Estimated by a model fitted to DFT

## CaF2 in Fm-3m, Sn_Ca substitution paired with Sn in place of one Ca atom
ML-HSE06 results
remark: shallow levels aren't counted
position of the -2/-4 level above the VBM: 8.95 eV

## β-Si3N4 in P63/m, Ca-on-Si substitution paired with Re occupying one Si site at nearest-neighbour distance
ML-HSE06 results
defect-pair binding energy for Ca_Si(0) + Re_Si(+1) → Ca_Si–Re_Si(+1): 1.45 eV

## HfO2 in Pca21, As_Hf-N_i complex
ML-HSE06 results
remark: shallow levels aren't counted
+3/+2 thermodynamic level (from VBM): 1.65 eV

## α-quartz GeO2 in P3121, Sc_Ge-N_i complex
surrogate HSE06 results
remark: shallow levels aren't counted
+1/0 level, VBM-referenced: 2.21 eV

## SiC in P63mc, W_Si bound to a nearest-neighbour Si vacancy with charge +3, 4H
surrogate r2SCAN results
energy barrier for diffusion (excluding formation): 5.12 eV

## α-Al2O3 in R-3c, Al monovacancy paired with an interstitial Cu atom at nearest-neighbour distance
surrogate HSE06 results
binding energy (positive if they attract) (v_Al(0) + Cu_i(+2) → v_Al–Cu_i(+2)): 2.79 eV

## A-type La2O3, F_O-Li_La pair
ML-estimated HSE06 results
binding energy (positive if they attract) (F_O(+1) + Li_La(-2) → F_O–Li_La(-1)): 0.63 eV

## zinc-blende InP, interstitial Cl atom and the Be_In substitutional defect side by side
ML-predicted HSE06 results
remark: shallow levels aren't counted
location of ε(0/-1) above the valence band edge: 1.3 eV

## fluorite CeO2, Ce vacancy directly beside Sc at a site normally held by Ce
ML-predicted HSE06 results
remark: shallow levels aren't counted
ε(-2/-3) referenced to the valence band edge: 1.54 eV

## rhombohedral perovskite LaAlO3, one Ag atom in place of a host La atom paired with a single Zr atom replacing Al at nearest-neighbour distance
ML-estimated HSE06 results
E_B (neutral): 5.1 eV

## β-Ga2O3, complex of a Co interstitial and an extra, interstitial K atom
ML-HSE06 results
remark: shallow levels aren't counted
ε(+3/+2) − E_V: 2.18 eV

## zinc-blende CdTe, Al substituting for Cd next to Sn in place of one Cd atom
ML-predicted HSE06 results
binding energy in the neutral charge state: 0.18 eV

## litharge-type SnO, single C atom replacing Sn in the first coordination shell of Ga substituting for Sn
ML-estimated HSE06 results
charge-neutral pair binding energy: 0.38 eV

## cubic BN, Ge on B's site next to Hf on B's site
ML-predicted HSE06 results
remark: shallow levels aren't counted
thermodynamic charge transition level (0/-1) from the valence band: 5.44 eV

## MgO, Ti(i)^+3, rock-salt
estimated HSE06 results
migration barrier: 1.82 eV

## SiGe, ordered as zinc blende (the real alloy is random), As at a Si site paired with Au on the Ge site
ML-predicted HSE06 results
binding energy (positive if they attract) (between neutral defects): 1.53 eV